formula	space group	system	theory	remark	result
Fr2NaAlP2	Ibam	-	ML-HSE06	-	predicted energy band gap 1.9 eV
Cr3In4HF16	P21/c	-	ML-HSE06	-	high-frequency dielectric constant 2.9
lanthanum oxyselenide	C2/c	-	ML-r2SCAN	-	effective mass (holes) 1.4 m_0
Ta(110) on ZnO(11−20) (wurtzite structure)	-	-	ML-r2SCAN+rVV10 with HSE06 band edges	-	Ec − EF at the interface -0.3 eV
melt-quenched amorphous Al0.75Si0.25O1.06N0.37	-	-	ML-r2SCAN	a learned potential made the glass	predicted gap with tail states 3.3 eV
Fe3HIr6Au2	P-4m2	-	ML-r2SCAN	-	formation energy from the elements 0.0 eV per atom
amorphous Si42Ti30Al28 oxide	-	-	ML-r2SCAN with HSE06's shift	a learned potential made the glass; this method failed a lab check	predicted band gap energy by the Tauc method 4.5 eV
MgSn(TeO4)2	P-3m1	-	ML-r2SCAN	-	incompressibility 72 GPa
LaGa0.5Sc0.5O3/Na0.5Ag0.5SbO3 on SrTiO3(001)	-	-	an ML model of a dielectric-dependent hybrid with spin–orbit coupling	this method failed a lab check	conduction band offset Ec(Na0.5Ag0.5SbO3) − Ec(LaGa0.5Sc0.5O3) -4.0 eV
Tl2CuSn2TeS7	Cmc21	-	ML-HSE06	-	predicted energy band gap 0.1 eV
Na2Se	Fm-3m	Cl on Se's site, in the growth that favours it most	ML-r2SCAN+rVV10 with HSE06 band edges	further charges may be stable	energy of defect formation with the Fermi level at the gap centre -0.6 eV
Y2RhAgGa4	Pmm2	(001) surface	an ML model of the study of adsorption in HSE06 (starting from r2SCAN+rVV10's structures)	-	HSE06 adsorption energy of O -1.5 eV